Estimates for ideal, clean interfaces

the cubic KTaO<sub>3</sub>(110)/hexagonal WS<sub>2</sub>(0001) interface was studied in ML-predicted r2SCAN+rVV10, where its work of interfacial separation equals 0.3 J m⁻².
P-6m2 TaN(10-10) on P4/mmm MnGa(001) was studied in ML-predicted r2SCAN+rVV10, where its work of interfacial separation equals 3.02 J m⁻².
Within ML-predicted r2SCAN+rVV10, Pm-3m PdCu3(100) on C2/c Ta6S(10-1) is found to have a work of interfacial separation of 3.67 J m⁻².
the orthorhombic TaB(001)/tetragonal Gd<sub>2</sub>BiO<sub>2</sub>(101) interface was studied in ML-predicted r2SCAN+rVV10, where its work of interfacial separation equals 2.3 J m⁻².
the cubic LiZnP(110)/cubic Ca<sub>3</sub>BiN(110) interface was studied in ML-predicted r2SCAN+rVV10, where its work of interfacial separation equals 1.17 J m⁻².
Fm-3m Pb(100) on P63/mmc V2AlC(0001) was studied in ML-predicted r2SCAN+rVV10, where its work of interfacial separation equals 2.64 J m⁻².
Within ML-predicted r2SCAN+rVV10, the orthorhombic TiB(001)/tetragonal Ba<sub>2</sub>ZrS<sub>4</sub>(001) interface (remark: this method failed a lab check: work of separation) is found to have a work of interfacial separation of 1.65 J m⁻².
Within ML-predicted r2SCAN+rVV10, the orthorhombic NiB(111)/hexagonal PtSn(10-11) interface is found to have a work of interfacial separation of 2.38 J m⁻².
the tetragonal Zr<sub>5</sub>Te<sub>4</sub>(110)/cubic HoS(100) interface was studied in ML-predicted r2SCAN+rVV10, where its work of interfacial separation equals 1.04 J m⁻².
the W(111) (Im-3m)/orthorhombic ZrGeTe<sub>4</sub>(010) interface was studied in ML-predicted r2SCAN+rVV10 (remark: this method failed a lab check: work of separation), where its work of interfacial separation equals 1.97 J m⁻².
Pmmm KAuO2(010) on F-43m LiAlSi(110) was studied in ML-predicted r2SCAN+rVV10, where its work of interfacial separation equals 0.57 J m⁻².
Within ML-predicted r2SCAN+rVV10, I41/amd Sn(110) on I-42d AgInSe2(110) (remark: this method failed a lab check: work of separation) is found to have a work of interfacial separation of 0.62 J m⁻².
Within ML-predicted r2SCAN+rVV10, the interface between Y(0001) and Al-terminated AlB<sub>2</sub>(0001) (aluminium diboride structure) (remark: this method has passed no lab check, and failed one on pairs that react) is found to have a work of separation (WoS) of 2.84 J m⁻².
the orthorhombic Cu<sub>3</sub>Al(100)/cubic Al(110) interface was studied in ML-predicted r2SCAN+rVV10, where its work of interfacial separation equals 2.37 J m⁻².
the tetragonal TiSb<sub>2</sub>(112)/rhombohedral Ba<sub>3</sub>P<sub>2</sub>O<sub>8</sub>(0001) interface was studied in ML-predicted r2SCAN+rVV10 (remark: this method failed a lab check: work of separation), where its work of interfacial separation equals 0.7 J m⁻².
the cubic Au(110)/cubic KMgF<sub>3</sub>(110) interface was studied in ML-predicted r2SCAN+rVV10 (remark: this method failed a lab check: work of separation), where its work of interfacial separation equals 0.48 J m⁻².
the cubic VRh<sub>3</sub>(100)/tetragonal MnPd(110) interface was studied in ML-predicted r2SCAN+rVV10, where its work of interfacial separation equals 4.19 J m⁻².
the trigonal SiTe<sub>2</sub>(01-11)/cubic TiW(110) [bcc (110)] interface was studied in ML-predicted r2SCAN+rVV10, where its work of interfacial separation equals 3 J m⁻².
the cubic TiRu(100)/hexagonal Ti<sub>2</sub>InN(0001) interface was studied in ML-predicted r2SCAN+rVV10, where its work of interfacial separation equals 5.18 J m⁻².
Within ML-predicted r2SCAN+rVV10, Im-3m Na(111) on Fd-3m MgCu2(111) is found to have a work of interfacial separation of 1.39 J m⁻².
the hexagonal AuSn(10-10)/orthorhombic GeS(100) interface was studied in ML-predicted r2SCAN+rVV10 (remark: this method failed a lab check: work of separation), where its work of interfacial separation equals 0.48 J m⁻².
Within ML-predicted r2SCAN+rVV10, the orthorhombic TiSi(001)/cubic Mo(110) interface is found to have a work of interfacial separation of 3.93 J m⁻².
the orthorhombic ZrPtGe(100)/cubic ErSb(100) interface was studied in ML-predicted r2SCAN+rVV10, where its work of interfacial separation equals 2.18 J m⁻².
Fdd2 Sr3P4(100) on Fm-3m GeTe(110) was studied in ML-predicted r2SCAN+rVV10, where its work of interfacial separation equals 0.82 J m⁻².